{"compound": "SrLaVO4", "space_group": "I4mm", "method": "ML-r2SCAN+U", "conduction-band effective mass [m_0]": 1.22}
{"compound": "RbScF4", "space_group": "Cmc21", "method": "ML-r²SCAN", "conduction-band effective mass [m_0]": 4.8}
{"compound": "KAgRe2O8", "space_group": "Fd-3m", "method": "ML-r²SCAN", "conduction-band effective mass [m_0]": 5.0}
{"compound": "MgZn4O5", "space_group": "I-4m2", "method": "ML-HSE06 with spin-orbit coupling where it matters, over all directions", "conduction-band effective mass [m_0]": 0.269}
{"compound": "BaScAgSeS2", "space_group": "Cmcm", "method": "ML-r2SCAN+rVV10", "conduction-band effective mass [m_0]": 1.00}
{"compound": "PrMg4Mn2O9", "space_group": "C2/c", "method": "ML-r2SCAN+U", "conduction-band effective mass [m_0]": 3.7}
{"compound": "AlTa3O9", "space_group": "C2/c", "method": "ML-r²SCAN", "conduction-band effective mass [m_0]": 2.09}
{"compound": "ordered K1.5Na0.5Se", "space_group": "Ibam", "method": "ML-r2SCAN+rVV10", "conduction-band effective mass [m_0]": 0.31}